| compound | symmetry | case | theory | remark | result |
|---|---|---|---|---|---|
| Rb2YHoHf4O12 | P2/m | - | ML-DFT (r2SCAN) | - | effective hole mass 3.2 m_e |
| BL CuTe | - | - | ML-r2SCAN+rVV10 | this method failed a lab check | reversible work of separation per unit interface area 0.34 J/m2 |
| Nb2V3Ni | R-3m | - | ML-DFT (r2SCAN) | - | estimated E_g 0.0 eV |
| Zr3Ta3As4C2 | P-3m1 | - | ML-DFT (r2SCAN) | - | Drude plasma frequency calculated with r2SCAN 3.1 eV |
| I4/mmm BaO2(001) on R-3m RbLaO2(10-14), fit 2 | - | - | ML-r2SCAN+rVV10 with HSE06 band edges | - | E_v(BaO2) - E_v(RbLaO2) -0.3 eV |
| Er2Lu | Immm | - | ML-DFT (r2SCAN) | - | bulk modulus B_0 45 GPa |
| BiSeBr | P3m1 | - | ML-r2SCAN+rVV10 | - | mean κ_lat at room temperature with no phonon–isotope scattering (r2SCAN phonon BTE) 2.5 W/m-K |
| LiBiO2(OH)2 | Pm | - | ML-hybrid DFT (HSE06) | - | high-frequency dielectric constant 3.7 |
| RbPt5Ge2 | P4/mmm | (101) surface | ML-RPBE | - | E_ads(H) from RPBE -0.4 eV |
| BaTi0.25Zr0.75O3/Bi0.5La0.5ScO3 heterojunction on SrTiO3(001) | - | - | an ML model of a dielectric-dependent hybrid + SOC | this method failed a lab check | E_v(BaZr0.75Ti0.25O3) - E_v(La0.5Bi0.5ScO3) -1.2 eV |
| GeNb2O7 | C2/c | - | ML-r2SCAN+rVV10 | - | shear modulus μ 80 GPa |
| Au4In3Sn3 | Cm | - | ML-DFT (r2SCAN) | - | unscreened plasma frequency 5.5 eV |
| Cu(111)/Sr-terminated SrZrO3(010) (orthorhombic perovskite structure) | - | - | ML-r2SCAN+rVV10 with HSE06 band edges | - | Schottky barrier height for electrons 2.1 eV |
| GaSb/Zn0.4375Cd0.4375Mg0.125Se heterojunction on InAs(001) | - | - | ML-HSE06 + SOC | this method failed a lab check | E_v(GaSb) - E_v(Zn0.4375Cd0.4375Mg0.125Se) 1.5 eV |
| Bi2Te3 monolayer/Tl(10-10) interface | - | - | ML-r2SCAN+rVV10 with HSE06 band edges | this method failed a lab check | Schottky barrier height for electrons -0.8 eV |
| SnS monolayer/Cu(111) interface | - | - | ML-r2SCAN+rVV10 with HSE06 band edges | this method failed a lab check | Schottky barrier height for electrons 0.9 eV |